compound, symmetry, case, functional, result
MnNb4B3C3, P-1, (001) face, ML-RPBE, RPBE-calculated oxygen adsorption energy ΔE_O* 0.1 eV
SmRu3N2, P6/mmm, (10-11) face, ML-RPBE, RPBE-calculated hydrogen adsorption energy ΔE_H* -0.7 eV
Pr2Al3B2HC2, C2/m, (021) face, ML-r²SCAN, r²SCAN ΔE_ads(S) -2.6 eV
SiAg2, P6_3/mmc, (10-10) face, ML-RPBE, RPBE-calculated nitrogen adsorption energy ΔE_N* 0.2 eV
KTlAsSe3, Pmmn, (001) face, ML-r²SCAN, r²SCAN ΔE_ads(C) 4.6 eV
TaIr3Al2, Pmma, (001) face, ML-RPBE, ΔE_ads(OOH) at the RPBE level 3.0 eV
Nb2Sn3Te17Pd12Ru2, Pbcm, (001) face, ML-r²SCAN, r²SCAN ΔE_ads(N) 1.4 eV
LaNi3Pt2, Cmmm, (151) face, an ML model of the study of adsorption in HSE06 (starting from r2SCAN's structures), HSE06 adsorption energy of CO -2.3 eV
BaIrO4, C2/c, (112) face, ML-r²SCAN, ΔE_CH3* (r2SCAN) -0.1 eV
Cu2Nb5GaHf2, P4/mbm, (110) face, ML-r²SCAN, r²SCAN ΔE_ads(F) -2.5 eV
YRh3, Pm-3m, (310) face, an ML model of the study of adsorption in HSE06+D4 (starting from r2SCAN's structures), oxygen adsorption energy E_ads at the HSE06-D4 level -0.8 eV
Nb2SnB2, Immm, (015) face, ML-r²SCAN, ΔE_CO* (r2SCAN) -1.7 eV